Machine-learning estimates, not calculations

[surrogate r²SCAN] SiC (F-43m, no. 216), vacancy-assisted diffusion of substitutional tin on carbon sites, 3C, q=0: migration barrier = 6.11 eV